Surrogate-model predictions for possibly hypothetical materials:

Within ML-r²SCAN, CaPd$_{5}$As (space group P4/mmm) is found to have a bulk modulus B$_{0}$ of 129 GPa.
Within ML-r²SCAN, La2Cu2O5 (space group Pbam) is found to have a bulk modulus B$_{0}$ of 139 GPa.
LiSr$_{3}$SbO$_{6}$ (space group R$\bar{3}$c) was studied in ML-r²SCAN, where its bulk modulus B$_{0}$ equals 96 GPa.
Ti$_{2}$Ni$_{3}$Bi$_{3}$ (space group P4/mmm) was studied in ML-r²SCAN+rVV10, where its bulk modulus B$_{0}$ equals 55 GPa.
Within ML-r²SCAN+rVV10, Ac2LaSb9Te18 (space group Pmmm) is found to have a bulk modulus B$_{0}$ of 33.4 GPa.
Within ML-r²SCAN, MnRhB (space group Imma) is found to have a bulk modulus B$_{0}$ of 189 GPa.
K$_{2}$GeTe$_{4}$ (space group P2$_{1}$/c) was studied in ML-r²SCAN, where its bulk modulus B$_{0}$ equals 11.4 GPa.
Within ML-r²SCAN+rVV10, CaSnS$_{2}$ (space group I4$_{1}$/amd) is found to have a bulk modulus B$_{0}$ of 60 GPa.
Within ML-r²SCAN+U, MgCr3O9 (space group Cc) is found to have a bulk modulus B$_{0}$ of 27.0 GPa.
BaSrTiO$_{4}$ (space group I4mm) was studied in ML-r²SCAN, where its bulk modulus B$_{0}$ equals 126 GPa.
Nd$_{8}$AlCr$_{7}$O$_{24}$ (space group P$\bar{1}$) was studied in ML-r²SCAN+U, where its bulk modulus B$_{0}$ equals 196 GPa.
Y$_{4}$IrGa$_{12}$ (space group Im$\bar{3}$m) was studied in ML-r²SCAN, where its bulk modulus B$_{0}$ equals 91 GPa.
Ca$_{3}$Cd$_{6}$SnTe$_{4}$S$_{7}$ (space group P$\bar{4}$2m) was studied in ML-r²SCAN+rVV10, where its bulk modulus B$_{0}$ equals 38.6 GPa.
Within ML-r²SCAN, La$_{3}$ZnGa (space group Cmcm) is found to have a bulk modulus B$_{0}$ of 40.4 GPa.
Within ML-r²SCAN+U, CuHgSiO$_{4}$ (space group F222) is found to have a bulk modulus B$_{0}$ of 102 GPa.
Within ML-r²SCAN+rVV10, K3LaCl6 (space group P21/c) is found to have a bulk modulus B$_{0}$ of 19.5 GPa.
Within ML-r²SCAN, ZrV$_{2}$Ga$_{20}$ (space group Fd$\bar{3}$m) is found to have a bulk modulus B$_{0}$ of 87 GPa.
Within ML-r²SCAN+rVV10, Ta2Se9 (space group C2/c) is found to have a bulk modulus B$_{0}$ of 23.6 GPa.
(OsH$_{4}$)Br·3HF (space group R3) was studied in ML-r²SCAN+rVV10, where its bulk modulus B$_{0}$ equals 14.2 GPa.
La$_{7}$ThCu$_{28}$Rh$_{10}$Au$_{2}$ (space group Cmmm) was studied in ML-r²SCAN, where its bulk modulus B$_{0}$ equals 132 GPa.
GaCrTeO$_{6}$ (space group P4$_{2}$nm) was studied in ML-r²SCAN+U, where its bulk modulus B$_{0}$ equals 222 GPa.
Within ML-r²SCAN, Ta$_{4}$Ni$_{4}$Pd$_{4}$PtRh$_{3}$ (space group Cm) is found to have a bulk modulus B$_{0}$ of 247 GPa.
Ca$_{2}$HfTiSb$_{4}$ (space group P2/m) was studied in ML-r²SCAN+rVV10, where its bulk modulus B$_{0}$ equals 61 GPa.
Within ML-r²SCAN+rVV10, CdGeS3 (space group P21/m) is found to have a bulk modulus B$_{0}$ of 29.9 GPa.
Within ML-r²SCAN+rVV10, CaTiO3 (space group R-3) is found to have a bulk modulus B$_{0}$ of 156 GPa.
Lu$_{6}$Nb$_{3}$C$_{8}$ (space group Amm2) was studied in ML-r²SCAN, where its bulk modulus B$_{0}$ equals 160 GPa.
Within ML-r²SCAN, Sr5HfAl4 (space group P4/mmm) is found to have a bulk modulus B$_{0}$ of 31.7 GPa.
HgCoSiS4 (space group I-4) was studied in ML-r²SCAN, where its bulk modulus B$_{0}$ equals 44.2 GPa.
Within ML-r²SCAN, Ti$_{2}$BSe (space group P6$_{3}$/mmc) is found to have a bulk modulus B$_{0}$ of 149 GPa.
Within ML-r²SCAN+U, Cs3Np2OCl10 (space group C2/m) is found to have a bulk modulus B$_{0}$ of 13.6 GPa.
Within ML-r²SCAN, Pt8Mg (space group R-3m) is found to have a bulk modulus B$_{0}$ of 246 GPa.
Within ML-r²SCAN, Ni$_{8}$Zn$_{3}$Sb$_{3}$Sn$_{10}$ (space group P2) is found to have a bulk modulus B$_{0}$ of 101 GPa.